Calculated results with some random noise added

Q: What does approximate HSE06 hybrid DFT give for beryllium substituting for gallium paired with beryllium substituting for gallium in GaN?
A: The binding energy E_b (Be_Ga′ + Be_Ga′ ⇌ (Be_Ga-Be_Ga)′′, isolated defects minus complex) is -1.03 eV.

Q: What does approximate HSE06 hybrid DFT give for a vacant carbon site paired with phosphorus substituting for carbon in 4H-SiC?
A: The (+2/+1) defect level above the top of the valence band is 1.38 eV.

Q: What does approximate r2SCAN meta-GGA give for Co_i diffusion in cuprite Cu2O (neutral, unpaired electrons: 3) (remark: The search reached its limit of time before it had tried every likely hop, so a lower path is likelier than usual; Not every hop of the path was converged in the final supercell)?
A: The migration barrier for 3D diffusion is 0.88 eV.

Task: estimate the approximate HSE06 hybrid DFT result for a vacant gallium site paired with beryllium substituting for gallium in GaAs (remark: Be_Ga–v_Ga can rearrange into a lower defect).
Answer: (−3/−4) defect level above the top of the valence band 2.09 eV